These calculated values have been blurred a little, so none is exact

1. TiO2 [No. 136], diffusion of interstitial H, rutile, charge state +1: approximate DFT-r2SCAN (remark: The test that the top is a first-order saddle didn't settle) migration barrier Em in the [0 0 1] direction 0.07 eV
2. BAs [No. 216], diffusion of interstitial Li, zinc-blende, charge state +1: approximate DFT-HSE06 3D migration barrier 1.45 eV
3. InP [No. 216], diffusion of interstitial S, zinc-blende, charge state 0: approximate DFT-r2SCAN 3D migration barrier 0.85 eV
4. GeO2 [No. 152], diffusion of interstitial La, α-quartz, charge state +3: approximate DFT-r2SCAN migration barrier Em in the [0 0 1] direction 0.43 eV
5. La2O3 [P-3m1], Ga migration by the vacancy mechanism, hexagonal, on La's site, paired with a vacancy of La, charge -3: approximate DFT-HSE06 barrier to migration along the (0 0 1) plane 1.62 eV